Calculated results with some random noise added

diamond-cubic Ge (Fd-3m), nearest-neighbor pair of a germanium vacancy and bismuth at a germanium site; approximate HSE06; energy released by the reaction Bi_Ge(+1) + v_Ge(-2) → Bi_Ge–v_Ge(-1): 1.31 eV
bulk 2H-WS2, C_S-Mo_W complex; approximate HSE06; binding energy of the pair in charge state -2: 0.35 eV
4H-SiC, Cl on the C sublattice paired with an interstitial F atom at nearest-neighbour distance; approximate HSE06; defect-pair binding energy for Cl_C(0) + F_i(-1) → Cl_C–F_i(-1): 0.42 eV
wurtzite ZnO (P63mc), Al_Zn-Sn_Zn complex; approximate HSE06; neutral complex dissociation energy: 0.02 eV
rhombohedral LaAlO3, nearest-neighbor pair of a V_Al vacancy and a Si_Al substitution; approximate HSE06; association energy for Si_Al(+1) + v_Al(-3) → Si_Al–v_Al(-2): 0.97 eV
Hf0.5Zr0.5O2 in hafnia's polar orthorhombic form, with Hf and Zr in alternate (001) planes, Sc at a Hf site next to Ti replacing a Hf atom; approximate HSE06; binding energy (positive if they attract) (Sc_Hf(-1) + Ti_Hf(-1) → Sc_Hf–Ti_Hf(-2)): -0.02 eV
monoclinic Ga2O3, F at a site normally held by O paired with N at a site normally held by O at nearest-neighbour distance; approximate HSE06; pair binding energy at total charge +1: 0.26 eV
diamond cubic Si (Fd-3m), vacancy left by a missing Si atom as a nearest neighbour of one Sn atom in place of a host Si atom; approximate HSE06; binding energy (positive if they attract) (Sn_Si(0) + v_Si(-1) → Sn_Si–v_Si(-1)): 1.56 eV
hexagonal La2O3 (P-3m1), Al_La-V_La pair; approximate HSE06 (remark: the host may rearrange around Al_La–v_La(0); Al_La–v_La can rearrange into a lower defect; the host may rearrange around v_La(0)); binding energy with pair and constituents neutral: 0.44 eV
α-Al2O3 (R-3c), La_Al-Mg_Al pair; approximate HSE06; binding energy (positive if they attract) (La_Al(+2) + Mg_Al(0) → La_Al–Mg_Al(+2)): 0.95 eV
crystalline InGaZnO4, with Ga and Zn ordered in rows, Sn_Ga substitution next to substitutional W on the In sublattice; approximate HSE06 (remark: Sn_Ga–W_In(+3) can rearrange into a lower defect); fixed-charge binding energy (q = +3): -0.21 eV
cassiterite (SnO2), Al_Sn-In_Sn complex; approximate HSE06; stabilization energy of the pair in Al_Sn(0) + In_Sn(0) → Al_Sn–In_Sn(0): 0.44 eV